Approximate values from a learned model for possibly hypothetical materials

At the ML-r2SCAN level, HfGaPt (space group F-43m) shows a plasma frequency of 4.68 eV.

According to ML-r2SCAN, Ir3MnHf4 (space group I4/mmm) has a formation energy of -0.80 eV per atom.

According to an ML model of the study of adsorption in HSE06 (starting from r2SCAN's structures), the (11-20) surface of Dy2CBr (space group R-3m) has an adsorption energy of H by HSE06 of -0.91 eV.

According to ML-r2SCAN, a UTaSi2(22-1) slab (space group C2/c) has a work function of 3.81 eV.